# A fitted model's guesses for known or invented materials (not simulated directly)

With ML-r²SCAN+U, we obtain for TcZrPb₂O₆ (#6) a conduction-band effective mass of 1.61 m_0.
With ML-r²SCAN+U+rVV10, we obtain for CsMoOCl4 (C2/m) a conduction-band effective mass of 8.7 m_0.
Calculations on C₈H₈Br₂CdN₂S₂ (#2) with ML-r²SCAN+rVV10 yield a conduction-band effective mass of 5.4 m_0.
With ML-r²SCAN+rVV10, we obtain for NdHSe (P4/nmm) a conduction-band effective mass of 0.32 m_0.
Calculations on Ge₉H₁₂N₄O (#4) with ML-r²SCAN+rVV10 yield a conduction-band effective mass of 1.11 m_0.
Calculations on S₁₀H₁₄ClN₃O₂ (#9) with ML-r²SCAN+rVV10 yield a conduction-band effective mass of 4.8 m_0.
With ML-r²SCAN+rVV10, we obtain for CeBeK₂S₄ (#10) a conduction-band effective mass of 28 m_0.
With ML-r²SCAN+rVV10, we obtain for CdAg₂Br₄ (#115) a conduction-band effective mass of 0.28 m_0.
With ML-r²SCAN+rVV10, we obtain for Ca₅Ge₂P₆ (#55) a conduction-band effective mass of 0.254 m_0.
Calculations on Sc₂Mg₂RbCsS₆ (#115) with ML-r²SCAN+rVV10 yield a conduction-band effective mass of 0.76 m_0.
With ML-r²SCAN+U, we obtain for Ti₂Sc₃La₃Ba₂O₁₅ (#65) a conduction-band effective mass of 1.53 m_0.
Calculations on AgGaBaP₂S₆ (#12) with ML-r²SCAN+rVV10 yield a conduction-band effective mass of 0.71 m_0.